# A fitted model's guesses for real and hypothetical materials (not first-principles results)

Compound & Space group & System & Functional & Result \\
\hline
Re2P/4H-SiC (0001) & - & - & ML-DFT (r2SCAN) & interface energy 1.9 J/m² \\
LiCaSb & Pnma & - & ML-r²SCAN and r²SCAN+rVV10 & static permittivity 16 \\
Tl(0001) on LaScO3(001) (orthorhombic perovskite structure) & - & - & ML-r²SCAN+rVV10 with HSE06 band edges & electron barrier 2.4 eV \\
NaLuSe2 & R-3m & - & ML-hybrid DFT (HSE06) & electronic permittivity 5.3 \\
LiCu2SbS4 & I-42m & - & ML-r²SCAN+rVV10 & bulk modulus 63 GPa \\
orthorhombic Cu8SiS6 & - & - & ML-vdW-DF3-opt2 & predicted band gap 0.8 eV \\
OIr3 & P63/mmc & (0001) surface plane & ML-DFT (r2SCAN) & adsorption energy of OH by r2SCAN 0.2 eV \\
Cu4Au3Pd4 & Immm & - & ML-DFT (r2SCAN) & plasma frequency 5.7 eV \\